Estimated by a model fitted to DFT

According to surrogate HSE06, a nearest-neighbor pair of interstitial fluorine and calcium on the silicon site in alpha-quartz SiO2 (P3221) has a neutral-state association energy of 1.97 eV.

According to ML-HSE06, a N_O substitution next to a missing Zr atom in monoclinic ZrO2 has a binding energy (positive if they attract) (N_O(-1) + v_Zr(-2) → N_O–v_Zr(-3)) of 1.44 eV.